A fitted model's guesses for possibly hypothetical materials (not calculations)

Crystal, Space group, System, Theory, Remark, Result
SrLiCrSe3, No. 11, -, ML-r2SCAN, -, average electron effective mass 1.6 m0
1L WSi2N4/Rh(110), -, -, ML-r2SCAN+rVV10, -, unrelaxed W_sep 0.8 J/m^2
AlSnTaO6, No. 60, -, ML-r2SCAN+rVV10, -, formation energy per atom -2.8 eV atom⁻¹
"glassy SiO2–Y2O3–ZrO2 (77.5 mol% SiO2, 12.4 mol% Y2O3, 10.1 mol% ZrO2)", -, -, ML-r2SCAN, a learned potential made the glass, static dielectric constant 8
MgZr3N4, I4/mmm, (001) surface, ML-RPBE, -, RPBE adsorption energy of OH -1.2 eV
cubic HfN(100)/rhombohedral KPrS2(0001) Schottky contact, -, -, ML-r2SCAN+rVV10 with HSE06 band edges, this method failed a lab check; 4f levels left out, electron Schottky barrier 1.9 eV
La3Zn15Ga2Cu9Ag3, No. 187, -, ML-r2SCAN, -, estimated bandgap energy 0.0 eV
HgCd3Te4, P-1, -, ML-r2SCAN+rVV10, without LO-TO splitting, maximum zone-center phonon frequency (no LO-TO splitting) 155 cm-1